Compound  Space group  Method  Imaginary part of the interband dielectric function at 3 eV
Ni2P2PtAu  P2_1, #4  ML-DFT (r2SCAN)  14.6